Estimated by a model fitted to DFT

I-4 Ti3Ge(101) on P-421c Pd4S(100); ML-r2SCAN+rVV10; W_sep: 4.54 J m⁻²
Li(110) deposited on TiN(110); ML-r2SCAN+rVV10 (remark: this method has passed no lab check, and failed one on pairs that react); W_sep: 2.37 J m⁻²
Ni(001) deposited on PbF2(110); ML-r2SCAN+rVV10 (remark: this method failed a lab check: a work of adhesion's change between two substrates); W_sep: 0.9 J m⁻²
hexagonal NbSi2(0001) deposited on fcc Co(111); ML-r2SCAN+rVV10; W_sep: 4.27 J m⁻²
hexagonal Co(10-11) deposited on cubic ScPt(110); ML-r2SCAN+rVV10; W_sep: 3.27 J m⁻²
orthorhombic Pd2B(101) deposited on hexagonal Ta4AlC3(0001); ML-r2SCAN+rVV10; W_sep: 4.45 J m⁻²
Cmc21 Cs2S3(110) on P-3m1 PtS2(0001); ML-r2SCAN+rVV10; W_sep: 0.25 J m⁻²
CuPd(110) deposited on MoO2(100); ML-r2SCAN+rVV10 (remark: this method has passed no lab check, and failed one on pairs that react); W_sep: 1.63 J m⁻²
fcc Au(100) deposited on TiSi2(001) (Cmcm); ML-r2SCAN+rVV10; W_sep: 2.65 J m⁻²
hexagonal Ru(10-11) deposited on cubic ZrRh3(111); ML-r2SCAN+rVV10; W_sep: 5.38 J m⁻²
Pm-3m ScAl3(111) on P63/mmc Zn(0001); ML-r2SCAN+rVV10; W_sep: 1.64 J m⁻²
1T-PdTe2(0001) deposited on orthorhombic Ag3Sn(100); ML-r2SCAN+rVV10; W_sep: 1.01 J m⁻²
P6/mmm YB2(10-10) on I4/mmm MoSi2(001); ML-r2SCAN+rVV10; W_sep: 4.24 J m⁻²
fcc Ag(100) deposited on hexagonal CuAlO2(10-10); ML-r2SCAN+rVV10 (remark: this method failed a lab check: work of separation); W_sep: 0.78 J m⁻²
chalcopyrite CuAlTe2(110) deposited on cubic CaO(100); ML-r2SCAN+rVV10; W_sep: 0.57 J m⁻²
marcasite-type CuSe2(010) deposited on tetragonal CuGaS2(110); ML-r2SCAN+rVV10 (remark: this method failed a lab check: work of separation); W_sep: 0.96 J m⁻²
hexagonal TiB2(0001) deposited on trigonal Sc2C(0001); ML-r2SCAN+rVV10; W_sep: 5.06 J m⁻²
Sb(0001) on MoO2(−101) (tugarinovite structure); ML-r2SCAN+rVV10 (remark: this method has passed no lab check, and failed one on pairs that react); W_sep: 0.33 J m⁻²
cubic LaZn(111) deposited on tetragonal WSi2(001); ML-r2SCAN+rVV10; W_sep: 2.97 J m⁻²
hexagonal YCu5(10-10) deposited on fcc Rh(110); ML-r2SCAN+rVV10; W_sep: 4.25 J m⁻²
hexagonal WC(11-20) deposited on tetragonal BiOF(001); ML-r2SCAN+rVV10 (remark: this method failed a lab check: work of separation); W_sep: 1.04 J m⁻²
fcc Rh(111) deposited on orthorhombic RuB2(100); ML-r2SCAN+rVV10; W_sep: 4.65 J m⁻²
Heusler Co2FeSi(110) deposited on fluorite CaF2(110); ML-r2SCAN+rVV10 (remark: this method failed a lab check: work of separation); W_sep: 1.18 J m⁻²
AgMg(110) deposited on SnO2(110); ML-r2SCAN+rVV10 (remark: this method failed a lab check: a work of adhesion's change between two substrates); W_sep: 2.01 J m⁻²